To the reader: each result here is what a machine-learned model estimates the named functional would give, not a calculation or measurement. Some random noise has been added.

This section concerns the Sb(0001)/Mo-ended cubic perovskite-type SrMoO3(001) interface with 9.6e14 F atoms per square centimetre (remark: this method has passed no lab check, and failed one on pairs that react), whose relaxed work of separation (impurity left on the energetically preferred surface) in ML-estimated r2SCAN+rVV10 is 0.6 J/m2.
For one Re atom in place of a host Ga atom and the Sb-on-O substitution on neighbouring sites in β-Ga2O3, the defect binding energy (pair and separate parts all uncharged, positive means bound) expected from ML-estimated HSE06 is -0.16 eV.
According to ML-estimated HSE06, the pair binding strength (energy by which the neutral pair lies below its separate neutral constituents) for a single Co atom replacing Ge next to a vacancy on the Ge sublattice in SiGe equals -0.07 eV.
The value we adopt for the ML-estimated HSE06 pairwise binding energy of one Nb atom in place of a host Cu atom as a nearest neighbour of one H atom in an interstitial position in cuprite Cu2O (remark: all defects neutral) is 1.87 eV.
ML-estimated r2SCAN puts the interfacial work of separation (both surfaces relaxed, impurity retained by the one that binds it more strongly) for the Ru(0001)-on-HfO2(111) (baddeleyite structure) interface carrying an amount of C equivalent to 0.50 ML (remark: not checked against measurements) at 0.9 J/m2.
Result for a layer of In(101) on a substrate of V-ended aluminium diboride-type VB2(0001) with S at 1.29 monolayer coverage sandwiched between them (remark: this method has passed no lab check, and failed one on pairs that react), ML-estimated r2SCAN+rVV10 level, work of separation after relaxation: about 0.6 J/m2.
System: an overlayer of Pd(001) on polar orthorhombic hafnia-type ZrO2(110) with an amount of P equivalent to 0.19 ML at the buried interface (remark: this method failed a lab check: a work of adhesion's change between two substrates); functional: ML-estimated r2SCAN+rVV10; relaxed separation energy per unit area: 1.51 J/m².
Turning to a single Co interstitial in the interfacial region of La/SiGe(001) (remark: an idealized interface), the ML-estimated r2SCAN segregation energy (negative when the best interface site is more stable than a site inside the semiconductor) amounts to -1.9 eV.
The segregation energy (dopant energy at the best interface site minus that inside the semiconductor) that ML-estimated r2SCAN assigns to the C_Ge substitutional defect at the buried interface of VSi2-covered Ge(110) (remark: an idealized interface) is -0.7 eV.
The relaxed adhesion energy (work per area to split the interface, minimized over which surface keeps the impurity) obtained with ML-estimated r2SCAN for Au(001) on rock salt-type TaC(001) with 1.3e15 H atoms per square centimetre where the two meet (remark: not checked against measurements) is 0.8 J/m².
We consider Ga(010) on TaB(111) (CrB structure) with 6.8 atoms/nm² of Al between them (remark: this method has passed no lab check, and failed one on pairs that react), for which the ML-estimated r2SCAN+rVV10 relaxed separation energy per unit area is about 2.33 J/m².
We report the ML-estimated r2SCAN+rVV10 relaxed work of adhesion for a layer of Cr(110) on a substrate of Ta2C(0001) (anti-CdI2 structure) with 7.6 atoms/nm² of H sandwiched between them (remark: this method has passed no lab check, and failed one on pairs that react) as 4.4 J/m².
